Machine-learning estimates, not calculations

Q: What does surrogate HSE06 give for the Ba_Si-Co_i pair in silicon?
A: The neutral binding energy is 1.33 eV.

Q: What does ML-HSE06 give for a single S atom replacing Si with a single Cu interstitial as its nearest neighbour in 4H-SiC (space group P63mc)?
A: The defect-pair binding energy for S_Si(+2) + Cu_i(+1) → S_Si–Cu_i(+3) is -0.87 eV.

Q: What does ML-estimated HSE06 give for a complex of Sc replacing a Hf atom and an O interstitial in HfZrO4 (space group Pc) (an ordered alloy)?
A: The binding energy (positive if they attract) (Sc_Hf(-1) + O_i(0) → Sc_Hf–O_i(-1)) is 0.26 eV.

Task: estimate the ML-HSE06 result for Na on the Al sublattice as a nearest neighbour of substitutional As on the N site in wurtzite AlN (space group P63mc).
Answer: energy released by the reaction As_N(+2) + Na_Al(+1) → As_N–Na_Al(+3) 4.35 eV

Q: What does ML-HSE06 give for an extra, interstitial sodium atom beside zirconium at a hafnium site in monoclinic HfO2 (space group P21/c)?
A: The binding energy in the neutral charge state is 0.33 eV.

Task: estimate the ML-HSE06 result for In occupying one Ge site adjacent to Sb occupying one Si site in zinc-blende SiGe (an ordered alloy).
Answer: complex binding energy with E_F at the valence band's top 0.5 eV

Q: What does surrogate HSE06 give for a vacant O site and the Na interstitial on neighbouring sites in α-quartz SiO2?
A: The neutral binding energy is 1.35 eV.

Q: What does estimated HSE06 give for the Nb-on-Zr substitution immediately neighbouring the W_Zr substitutional defect in monoclinic ZrO2 (space group P21/c)?
A: The binding energy for Nb_Zr(+1) + W_Zr(0) → Nb_Zr–W_Zr(+1) is 0.08 eV.